These calculated values have been blurred a little, so none is exact

| crystal | space group | system | theory | remark | result |
|---|---|---|---|---|---|
| 4H-SiC | P63mc | As on Si's site next to N on C's site | approximate HSE | - | pair binding energy (isolated defects minus complex) for (As(Si)–N(C))⁰ formed from As(Si)⁺¹ + N(C)⁺¹ + 2 e⁻ 1.98 eV |
| 2H-tungsten(IV) selenide | - | O(Se)-N(Se) pair | approximate HSE | - | pair binding energy (isolated defects minus complex) for (N(Se)–O(Se))⁻¹ formed from N(Se)⁻¹ + O(Se)⁰ -0.06 eV |
| bixbyite In2O3 | Ia-3 | Mo on In's site next to Si on In's site | approximate HSE | - | pair binding energy (isolated defects minus complex) for (Mo(In)–Si(In))⁺² formed from Mo(In)⁺¹ + Si(In)⁺¹ 0.09 eV |
| monoclinic zirconium(IV) oxide | - | Sr(Zr)-Nb(Zr) pair | approximate HSE | the host may rearrange around Nb_Zr–Sr_Zr(+1) | (+1/-1) defect level above the top of the valence band 1.09 eV |
| BN | F-43m | F migration by the interstitial mechanism, zinc-blende, charge -1 | approximate r²SCAN | r2SCAN's barrier changed by -0.42 eV from the smaller supercell to the larger, so it may not be converged in the cell's size | barrier to long-range migration in three dimensions 1.89 eV |
| monoclinic HfO2 | P21/c | Si on Hf's site next to interstitial F | approximate HSE | Si_Hf–F_i can rearrange into a lower defect; F_i can rearrange into a lower defect | pair binding energy (isolated defects minus complex) for (Si(Hf)–Fᵢ)⁻¹ formed from Si(Hf)⁰ + Fᵢ⁻¹ 1.13 eV |
| diamond-cubic Ge | Fd-3m | Al on Ge's site next to interstitial Li | approximate HSE | - | pair binding energy (isolated defects minus complex) for (Al(Ge)–Liᵢ)⁰ formed from Al(Ge)⁻¹ + Liᵢ⁺¹ 1.16 eV |
| CuAu-I ordered InGaAs2 | P-4m2 | Sn on In's site next to a vacancy of As, an ordered alloy | approximate HSE | - | pair binding energy (isolated defects minus complex) for (Sn(In)–V(As))⁺² formed from Sn(In)⁺¹ + V(As)⁺¹ -0.2 eV |
| GaP (gallium monophosphide) | - | N(P)-N(P) pair | approximate HSE | - | pair binding energy (isolated defects minus complex) for (N(P)–N(P))⁻¹ formed from N(P)⁰ + N(P)⁰ + e⁻ -0.21 eV |
| α-Al2O3 | R-3c | N on O's site next to Zr on Al's site | approximate HSE | N_O–Zr_Al(+4) may not be converged; the host may rearrange around N_O–Zr_Al(+4) | (+4/+2) defect level above the top of the valence band 1.07 eV |
| rhombohedral LaAlO3 | R-3c | Si on Al's site next to interstitial H | approximate HSE | Si_Al–H_i(+2) is lower with its parts further apart | pair binding energy (isolated defects minus complex) for (Si(Al)–Hᵢ)⁺² formed from Si(Al)⁺¹ + Hᵢ⁺¹ -0.12 eV |
| ordered Hf₀.₅Zr₀.₅O₂ | Pc, No. 7 | Hᵢ-Y(Hf) pair, an ordered alloy | approximate HSE | - | pair binding energy (isolated defects minus complex) for (Y(Hf)–Hᵢ)⁻² formed from Y(Hf)⁻¹ + Hᵢ⁻¹ 0.15 eV |